Estimated by a model fitted to DFT

* rutile germania, V_Ge–Zn_Ge pair: ML-estimated HSE06 binding energy Eb (positive if bound) for EF at the CBM -2.18 eV
* α-quartz silicon dioxide in P3_221, Na_Si–Hf_Si pair: estimated HSE06 binding energy Eb (positive if bound) for Hf_Si⁰ + Na_Si⁰ -> (Hf_Si–Na_Si)⁰ 1.21 eV
* wurtzite AlN in P63mc, As on N's site next to N on Al's site: ML-HSE06 binding energy Eb (positive if bound) for neutral defects 2.7 eV
* MoS2 in P63/mmc, Al migration by the interstitial mechanism, bulk 2H, charge +3: estimated r²SCAN migration barrier 1.21 eV
* 4H-silicon carbide in P6_3mc, Sb_C–S_C pair: estimated HSE06 (remark: shallow levels aren't counted) triple donor level (2+/3+) above Ev 2.14 eV
* wurtzite beryllia, K_i–Ga_O pair: ML-estimated HSE06 binding energy Eb (positive if bound) for Ga_O⁰ + K_i⁺ -> (Ga_O–K_i)⁺ 0.71 eV
* zinc blende gallium(III) phosphide, Sr_Ga–Ba_Ga pair: ML-predicted HSE06 (remark: shallow levels aren't counted) donor level (0/+) below Ec 2.08 eV
* cubic yttria in Ia-3, N_i–Be_Y pair: estimated HSE06 (remark: shallow levels aren't counted) triple acceptor level (3-/2-) above Ev 4.47 eV